Surrogate-model predictions for real and hypothetical materials (not first-principles results)

[ML-PBE0] K7Sc2In7O16 (space group R3m) (remark: without LO-TO splitting): highest-frequency Γ mode without LO–TO splitting = 660 cm⁻¹
[ML-r²SCAN with hybrid band edges] film of a-Mg₀.₅Ti₀.₅O₁.₂₉N₀.₁₄ on InGaAs₂ (remark: a learned potential made the glass; this method failed a lab check): conduction band discontinuity (Mg₀.₅Ti₀.₅O₁.₂₉N₀.₁₄ relative to InGaAs₂) = 1.89 eV
[ML-HSE06] amorphous Si73La27 oxynitride with 20% N (remark: a learned potential made the glass): predicted band gap Eg including band-tail states = 4.66 eV
[ML-HSE06] triclinic Mg₃B₂N₄ (space group P1): predicted bandgap = 3.51 eV
[ML-HSE06] rhombohedral PtMgO₃ (space group R3c), (11-20)-oriented surface, from the bulk band edges: E_vac − E_VBM = 7.90 eV
[ML-r2SCAN] triclinic AlFeZn₂O₅ (space group P1), (001)-oriented surface: E_vac − E_VBM = 5.55 eV
[ML-r2SCAN] rhombohedral Ir₃TaLa₂ (space group R-3m): formation energy from the elements = -0.75 eV atom⁻¹
[ML-r2SCAN] tetragonal ordered Mg₀.₅Zn₂.₅Ti₂ (space group P4/mmm): shear modulus μ = 53 GPa
[ML-r²SCAN with HSE06's shift] amorphous Ta44Si43Al13 oxide (remark: a learned potential made the glass; this method failed a lab check): predicted Tauc optical gap = 5.05 eV
[ML-r²SCAN with HSE06's shift] amorphous Ba77B23 oxynitride with 93% N (remark: a learned potential made the glass; this method failed a lab check): predicted Tauc optical gap = 2.47 eV
[ML-r2SCAN] amorphous La46Mg46Sb8 oxide (remark: a learned potential made the glass): E_form = -3.05 eV atom⁻¹
[ML-r2SCAN] tetragonal Mg₂Sm₄GeC₃ (space group P4₂/nnm), (101)-oriented surface: E_surf = 1.16 J m⁻²
[ML-r2SCAN] rhombohedral YScGa₂O₆ (space group R-3): static relative permittivity = 18.3
[ML-r2SCAN] triclinic RuCuCaO₅ (space group P-1): formation energy from the elements = -1.53 eV atom⁻¹
[ML-r²SCAN+rVV10] rhombohedral antimony (Sb) (space group R-3m), dilute limit of Ru doping: ΔH_sol (elemental solute reference) = 1.32 eV
[an ML model of the study of adsorption in HSE06+D4 (starting from r²SCAN's structures)] tetragonal NiCu₄ (space group I4/m), (001)-oriented surface: HSE06-D4 Ead of H = -0.51 eV
[ML-r2SCAN] monoclinic Fe₁₅CrP₆₄ (space group C2): predicted bandgap = 0.29 eV
[ML-r²SCAN+U] triclinic V₃Mn₂Mg₇O₁₂ (space group P-1) (remark: without LO-TO splitting): highest-frequency Γ mode without LO–TO splitting = 608 cm⁻¹
[ML-r²SCAN with hybrid band edges] film of a-Si₀.₈Al₀.₂O₁.₃₈N₀.₃₅ on SiGe (remark: a learned potential made the glass; this method failed a lab check): conduction band discontinuity (Si₀.₈Al₀.₂O₁.₃₈N₀.₃₅ relative to SiGe) = 3.06 eV
[ML-r²SCAN on a learned potential's paths] rhombohedral Ti₇Sr₂O₁₆ (space group R-3), oxygen vacancy migration, ion charge: -2, path: the easiest: migration barrier = 0.90 eV
[ML-r²SCAN+rVV10 with HSE06 band edges] HoRh(110)/MgBr₂(0001) stack (remark: this method failed a lab check; 4f levels left out): n-SBH = 0.58 eV
[ML-HSE06] tetragonal ordered Na₀.₅Cs₀.₅PdH₂ (space group I-42m): predicted bandgap = 0.56 eV
[ML-r2SCAN] monoclinic Al₂ZnAu₈ (space group C2/m): predicted bandgap = 0.00 eV
[ML-r²SCAN+rVV10] amorphous Si62Ba26Zr12 oxynitride with 63% N (remark: a learned potential made the glass): material density = 4.08 g/cm³
[ML-r2SCAN] beryllium in copper at 650 K: ΔG_seg at grain boundaries = -0.40 eV
[ML-HSE06] monoclinic barium thiocyanate (Ba(SCN)₂) (space group C2/c): predicted bandgap = 5.25 eV
[ML-r²SCAN+U] cubic Ni₆GeO₈ (space group Fm-3m): shear modulus μ = 100 GPa
[an ML model of the study of a defect (r²SCAN+rVV10, against HSE06's band edges, with one trapped carrier's self-interaction removed)] MgCdSiS4 (space group I-4), Nb on Mg's site (remark: further charges may be stable): defect formation energy at mid-gap under the most favorable growth conditions = 1.63 eV
[ML-r²SCAN+rVV10 with HSE06 band edges] single-layer ZrNCl in contact with RhTe₂ (remark: this method failed a lab check): n-SBH = 0.50 eV
[ML-r2SCAN] Y2MgCoC (space group P4/mmm), (111) surface: workfunction = 3.51 eV
[ML-r²SCAN with HSE06 band edges] NiB in contact with ZnO(000-1) (remark: this method failed a lab check): n-SBH = -0.12 eV
[ML-r²SCAN+rVV10] amorphous Hf82Co11Al7 oxide (remark: a learned potential made the glass): material density = 8.91 g/cm³